Estimates, from a fitted model

For each compound: ML-estimated fundamental band gap [eV]; ML-estimated Debye temperature [kelvins]
GaAs₀.₄₁P₀.₅₉ = 2.0 390
orthorhombic K₂Ni₃O₄ (No. 69) = 2.0 320
Sc0.25Er0.75H5C4SN2O7 = 4.2 330
CsInCO₄ = 4.3 290
LuSbO4 = 4.2 410
La₂SiZnO₆ = 5.0 450
Sr₁.₉₅Ca₀.₀₅LiCI₃N₂ = 3.9 180
Lu₀.₂₈Pr₀.₇₂PO₄ = 7.5 470